Hf6ZrZn (Amm2) by ML-DFT (r2SCAN) → ω_p 2.82 eV
Ru3PuBa4O12 (R-3m), T = 300 K by ML-r2SCAN+U → monoisotopic lattice thermal conductivity 2.29 W m⁻¹ K⁻¹
BaCo on amorphous ZrO2 with 2 O/nm² between them by ML-DFT (r2SCAN) (remark: a learned potential made the glass; this method failed a lab check) → effective work function 3.45 eV
Mo with Ti in solid solution (600 K) by ML-DFT (r2SCAN) → ΔG_seg at grain boundaries -0.10 eV
HfCu2Te3 (C2/m), F-for-Te substitution (F_Te) by ML-r2SCAN with HSE06 band edges (remark: further charges may be stable) → donor level (+/0) above E_v 0.50 eV
melt-quenched amorphous Si31.4Y5.5O46.6N16.4 by ML-r2SCAN with HSE06's shift (remark: a learned potential made the glass; this method failed a lab check) → predicted optical band gap (Tauc) 5.26 eV
ordered ScMn2Al0.25Ga0.75 (Fm-3m) by ML-DFT (r2SCAN) → ω_p 2.38 eV
melt-quenched amorphous zinc titanium niobium oxide (Zn0.52Ti0.34Nb0.14O1.55) by ML-DFT (r2SCAN) (remark: a learned potential made the glass) → static dielectric constant 21.5